Task: estimate the ML-HSE06 result for Cs3Au2BeCl9 (space group P-3m1).
Answer: estimated VBM–CBM gap 0.22 eV

Q: What does ML-r²SCAN give for Ti5Nb4Si5B4 (space group P4/mmm) (remark: without LO-TO splitting)?
A: The ω_max(Γ) is 710 cm-1.

Task: estimate the ML-r²SCAN result for Bi4O7 (space group P-1).
Answer: ΔE_f -1.18 eV/atom

Task: estimate the ML-r²SCAN result for Au3In3Al (space group P-3m1).
Answer: electron-phonon resistivity at 300 K 11.0 uOhm cm

Task: estimate the ML-r²SCAN+rVV10 with HSE06 band edges result for P63mc CdSe(11-20) on F-43m GaAs(111)B, fit 2.
Answer: VBO (CdSe − GaAs) -0.86 eV

Task: estimate the ML-r²SCAN+U, with HSE06's ε∞ result for Bi2FeBO6 (space group R3).
Answer: static ε_r 35.2

Task: estimate the ML-r²SCAN+rVV10 with HSE06 band edges result for Ni(001) on Li3PO4(010) (lithiophosphate structure).
Answer: Schottky barrier to the conduction band 4.11 eV

Q: What does an ML model of a learned potential give for lanthanum silicon yttrium oxide glass (Si/(La+Si+Y) = 0.3, Y/(La+Si+Y) = 0.13)?
A: The dens. is 5.18 g cm⁻³.

Task: estimate the ML-r²SCAN, quasi-harmonic to first order result for Ca3La2TmNi12Ge6 (space group P4/mmm).
Answer: mean linear thermal expansion coefficient at 300 K from r2SCAN 14.9 ppm/K

Q: What does ML-r²SCAN+rVV10 give for the (010) surface of HgCd2TeSe2 (space group Cmc21)?
A: The ionisation energy is 5.68 eV.

Task: estimate the ML-r²SCAN result for the Mn–S antisite pair in SrSc4MnS8 (space group C2/m) (charge: 0).
Answer: ΔE for site exchange of a nearby atom pair 5.26 eV

Task: estimate the ML-r²SCAN+rVV10 with HSE06 band edges result for KTaO3 (110) (cubic perovskite structure) with a Fe (110) overlayer.
Answer: Schottky barrier to the conduction band -0.33 eV

Task: estimate the ML-r²SCAN result for LiLa2HO3 (space group C2).
Answer: static ε_r 25.1

Task: estimate the ML-r²SCAN with HSE06 band edges result for P-site Ge in CdP2 (space group P4_32_12) (optimal growth conditions for forming the defect) (remark: further charges may be stable).
Answer: defect formation energy at mid-gap 0.80 eV

Q: What does ML-r²SCAN give for MoNi3 on CdZnTe2(001)?
A: The specific interfacial energy is 1.16 J m⁻².

Task: estimate the ML-r²SCAN result for HfZrAg4W2O12 (space group R-3) (remark: without LO-TO splitting).
Answer: ω_max(Γ) 884 cm-1